Neural-network predictions for materials that may not exist (not calculations)

crystal	space group	system	functional	remark	valence band maximum below the vacuum level [eV]
Sr₆TaAlSb₂O₁₅ (100) surface	P2₁/c	from the bulk band edges	ML-HSE06 hybrid DFT	-	6.87
Ba₂SF₂ (001) surface	I4/mmm	from the bulk band edges	ML-HSE06 hybrid DFT	-	5.98
Y₃AuO₆ (30-1) surface	P2/m	from the bulk band edges	ML-r2SCAN meta-GGA	-	6.18
Ac₃NbO₆Cl₃ (10-1) surface	P2₁/m	from the bulk band edges	ML-HSE06 hybrid DFT	-	6.63
LiMgAlP2	F-43m	(110) surface, from the bulk band edges	ML-r2SCAN meta-GGA	-	5.15
CaLi₂F₆ (011) surface	P-1	from the bulk band edges	ML-HSE06 hybrid DFT	-	10.46
MgCoFe₄O₈ (11-20) surface	R3m	from the bulk band edges	ML-r2SCAN+U	-	5.72
Bi₂W₂O₅(WO₃)₂ (011) surface	P2₁/c	from the bulk band edges	ML-r2SCAN meta-GGA	-	4.74
BaAl₄Te₇ (010) surface	Pmn2₁	from the bulk band edges	ML-HSE06 hybrid DFT	-	5.54
K₄UO₅ (110) surface	P1	from the bulk band edges	ML-HSE06 hybrid DFT	-	4.49
KMnVS₄ (010) surface	Fmm2	from the bulk band edges	ML-HSE06 hybrid DFT	-	6.07
Rb₃Na(SeO₄)₂ (10-11) surface	P-3m1	from the bulk band edges	ML-HSE06 hybrid DFT	-	6.64
CaCu₂Se₂ (11-20) surface	P-3m1	from the bulk band edges	ML-HSE06 hybrid DFT	-	4.72
Sr₂HfGe₃O₁₀ (01-12) surface	P3m1	from the bulk band edges	ML-HSE06 hybrid DFT	-	7.51
LiNiO₂ (lithium nickelate)	Cc	(100) face, from the bulk band edges	ML-r2SCAN+U	-	5.23
RbTlCaBr₄ (100) surface	I4mm	from the bulk band edges	ML-HSE06 hybrid DFT	-	6.97
MgWO₄ (magnesium tungsten oxide)	I4₁/amd	(101) face, from the bulk band edges	ML-r2SCAN meta-GGA	-	7.52
Er₃Cu₃Sb₄ (100) surface	I-43d	from the bulk band edges	ML-HSE06 hybrid DFT	4f levels left out	4.28
Ba₂ZnSb₂ (010) surface	Ibam	from the bulk band edges	ML-HSE06 hybrid DFT	-	3.14
Sr₂P₂S₆ (10-2) surface	P2₁/c	from the bulk band edges	ML-r2SCAN+rVV10	-	6.00
Ba₂CuInO₃S (001) surface	P4/nmm	from the bulk band edges	ML-HSE06 hybrid DFT	-	2.77
Ca₁₆PtS₁₅ (111) surface	Im-3m	from the bulk band edges	ML-r2SCAN meta-GGA	-	4.82
GeS (germanium monosulfide)	Pnma	(101) face, from the bulk band edges	ML-HSE06 hybrid DFT	-	5.32
Al₃GePSe₃S (021) surface	C2	from the bulk band edges	ML-r2SCAN meta-GGA	-	5.88